# Machine-learning estimates (not first-principles results)

ML-r²SCAN+rVV10 run on W2TiCoS6 (P3m1, No. 156) finished: maximum atomic magnetic moment μ_max = 2.10 μ_B
ML-r²SCAN+U run on Ir3Na3K4Cs2F18 (I-4m2, No. 119) finished: maximum atomic magnetic moment μ_max = 0.95 μ_B
ML-r2SCAN run on Bi12Mn6Pb6BaCs5 (Pmmm, No. 47) finished: maximum atomic magnetic moment μ_max = 4.3 μ_B
ML-r²SCAN+U run on Lu4Si2Ni5GeO17 (P21/c) finished: maximum atomic magnetic moment μ_max = 1.67 μ_B
ML-HSE06 run on MnC2O4 (P21/c, No. 14) finished: maximum atomic magnetic moment μ_max = 4.3 μ_B
ML-r2SCAN run on MnGd6N12 (Pbcm, No. 57) finished: maximum atomic magnetic moment μ_max = 7.2 μ_B
ML-r2SCAN run on Ag2OsF7 (Pnma) finished: maximum atomic magnetic moment μ_max = 1.35 μ_B
ML-r2SCAN run on VMgO4 (C2/c, No. 15) finished: maximum atomic magnetic moment μ_max = 0.56 μ_B
ML-r²SCAN+U run on TiNi2O4 (Fd-3m, No. 227) finished: maximum atomic magnetic moment μ_max = 1.69 μ_B
ML-r2SCAN run on Mo4FeAs3 (I4/mcm) finished: maximum atomic magnetic moment μ_max = 2.86 μ_B
ML-r2SCAN run on NbMnCaN3 (Cc, No. 9) finished: maximum atomic magnetic moment μ_max = 3.72 μ_B
ML-HSE06 run on Sr3Re2O9 (R-3m) finished: maximum atomic magnetic moment μ_max = 0.42 μ_B